Approximate values from a learned model.

Within ML-r²SCAN, the (01-13) surface of KAl(SO4)2 (space group P-3m1) (from the bulk band edges) is found to have an IP of 8.23 eV.
calcium nitride fluoride(210) (space group Pnma, no. 62) (from the bulk band edges) was studied in ML-HSE06, where its IP equals 3.36 eV.
lanthanum tantalate(001) (space group P2₁, no. 4) (from the bulk band edges) was studied in ML-r2SCAN+U, where its IP equals 6.68 eV.
Within ML-HSE06, the (11-20) surface of CrMoCl6 (space group R-3) (from the bulk band edges) is found to have an IP of 7.37 eV.
The (110) surface of Ca2SnSe4 (space group Pnma) (from the bulk band edges) was studied in ML-r2SCAN+rVV10, where its IP equals 6.55 eV.
LiY₂H₇(011) (space group P2/c, no. 13) (from the bulk band edges) was studied in ML-HSE06, where its IP equals 5.26 eV.
The (10-1) surface of Ca2YAlO5 (space group P2/m) (from the bulk band edges) was studied in ML-r²SCAN, where its IP equals 5.13 eV.
Within ML-HSE06, Sr₂UO₅(100) (space group C2/c, no. 15) (from the bulk band edges) is found to have an IP of 5.10 eV.